formula, theory, free energy of segregation to grain boundaries [eV]
yttrium in silver at 600 K, ML-r²SCAN, -0.40
cobalt in titanium at 450 K, ML-r²SCAN, -0.66
thallium in silver at 500 K, ML-r²SCAN, -0.26
yttrium in platinum at 400 K, ML-r²SCAN, -0.78
mercury in aluminum at 450 K, ML-r²SCAN, -0.45
beryllium in copper at 700 K, ML-r²SCAN, -0.40
gallium in aluminum at 500 K, ML-r²SCAN, -0.24
beryllium in aluminum at 650 K, ML-r²SCAN, -0.37
zinc in platinum at 600 K, ML-r²SCAN, 0.01
thallium in molybdenum at 600 K, ML-r²SCAN, -1.36
cadmium in titanium at 500 K, ML-r²SCAN, -0.26
Ni in Ir at 450 K, ML-r²SCAN, -0.23
Bi in Pd at 900 K, ML-r²SCAN, -0.37
Sb in hcp Co at 650 K, ML-r²SCAN, -0.59
molybdenum in rhodium at 850 K, ML-r²SCAN, -0.16
yttrium in titanium at 600 K, ML-r²SCAN, -0.26